A fitted model's guesses (not calculations):

Crystal & Theory & Remark & n-type Schottky barrier [eV] \\
\hline
TiSe$_{2}$/single-layer PbI$_{2}$ & ML-r2SCAN+rVV10 with HSE06 band edges & this method failed a lab check & 1.26 \\
Zn(0001)/single-layer TiS$_{3}$ & ML-r2SCAN+rVV10 with HSE06 band edges & this method failed a lab check & 0.22 \\
Zn(10-10)/single-layer phosphorene & ML-r2SCAN+rVV10 with HSE06 band edges & this method failed a lab check & 0.39 \\
Ag(100)/single-layer WSSe (Se side down) & ML-r2SCAN+rVV10 with HSE06 band edges & this method failed a lab check & 0.76 \\